These calculated values have been blurred a little, so none is exact.

For a system consisting of BiTeI/W0.25Mo0.75S2 bilayer (remark: this method failed a lab check: barrier for holes), the approximate r²SCAN+rVV10 with HSE06 band edges hole barrier from the lower sheet into the upper is about 0.07 eV.
At the approximate r²SCAN+rVV10 with HSE06 band edges level, the hole barrier from the lower sheet into the upper for MoSi2N4/MgAl2Se4 bilayer (remark: this method failed a lab check: barrier for holes) is about 0.33 eV.
The approximate r²SCAN+rVV10 with HSE06 band edges result for the hole barrier from the lower sheet into the upper of MgBr2/MoTe2 bilayer (remark: this method failed a lab check: barrier for holes) is 3.02 eV.
This section concerns WTe2 on WSi2N4 (remark: this method failed a lab check: barrier for holes), whose hole barrier from the lower sheet into the upper in approximate r²SCAN+rVV10 with HSE06 band edges is about -1.04 eV.
